Machine-learning estimates, not calculations

Task: estimate the ML-predicted HSE06 hybrid DFT result for the Co–Cu complex (Co_C–Cu_i) in cubic diamond (C).
Answer: binding energy (positive if they attract) (Co_C(0) + Cu_i(+1) → Co_C–Cu_i(+1)) 1.35 eV